* Ca2ScAlO5 [Pnma]: ML-DFT-r2SCAN hole mass 1.32 m_e
* junction between In$_{0.1875}$Al$_{0.0625}$Ga$_{0.75}$As and In$_{0.25}$Al$_{0.75}$P grown on In$_{0.269}$Ga$_{0.731}$As(110): ML-HSE06 + spin-orbit coupling (remark: this method failed a lab check) electron barrier from the first layer into the second 0.30 eV
* triclinic C$_{13}$H$_{12}$O$_2$ [P$\bar{1}$, #2], Al$_{C}$ center, defect formation energy minimized over growth conditions: ML-r²SCAN with HSE06 band edges (remark: further charges may be stable) formation energy with Fermi level in mid gap 4.46 eV
* orthorhombic LaTe$_2$O$_6$ [Cmm2, #35]: ML-DFT-HSE06 energy of formation -1.71 eV per atom
* triclinic NaLi$_{11}$Ag$_6$BiSb$_5$ [P$\bar{1}$, #2]: ML-r²SCANh estimated band gap 0.92 eV
* amorphous (Ga$_2$O$_3$)$_{0.41}$(Al$_2$O$_3$)$_{0.32}$(In$_2$O$_3$)$_{0.27}$: ML-r²SCAN+rVV10 (remark: a learned potential made the glass) formation energy -2.32 eV/atom
* Zr5Te4 on BP(001): ML-DFT-r2SCAN interface energy 0.81 J/m²
* amorphous (HfO$_2$)$_{0.98}$(La$_2$O$_3$)$_{0.02}$: ML-r²SCAN+rVV10 (remark: a learned potential made the glass) Young's modulus 147 GPa
* IrSn$_2$ deposited on Ge(110): ML-DFT-r2SCAN interface energy 0.77 J/m²
* junction between SrTi$_{0.75}$Ge$_{0.25}$O$_3$ and SrTiO$_3$ grown on KTa$_{0.75}$Nb$_{0.25}$O$_3$(001): an ML model of a dielectric-dependent hybrid + spin-orbit coupling (remark: this method failed a lab check) electron barrier from the first layer into the second -0.05 eV
* cubic Sr$_2$CrGeO$_6$ [Fm$\bar{3}$m, #225], (100) facet, from the bulk band edges: ML-DFT-HSE06 ionization potential 5.52 eV
* rhombohedral LuBi$_3$O$_6$ [R3, #146]: ML-r²SCAN and r²SCAN+rVV10 static permittivity 35.3
* amorphous (Ta$_2$O$_5$)$_{0.325}$(HfO$_2$)$_{0.344}$(SiO$_2$)$_{0.331}$: ML-r²SCAN+rVV10 (remark: a learned potential made the glass) density 6.58 g/cm³
* triclinic Pb$_8$Ta$_6$O$_{21}$ [P1, #1]: ML-DFT-r2SCAN estimated band gap 0.05 eV
* triclinic Cs$_3$Ag$_2$InGe$_2$S$_8$ [P1, #1], temperature: 300: ML-DFT-r2SCAN mean lattice thermal conductivity with one isotope of each element at 300 K by the Boltzmann equation in r2SCAN 0.33 W/(m K)
* amorphous Si0.7Ge0.3O2 on 4H-SiC: ML-r²SCAN with hybrid band edges (remark: a learned potential made the glass; this method failed a lab check) electron barrier 1.92 eV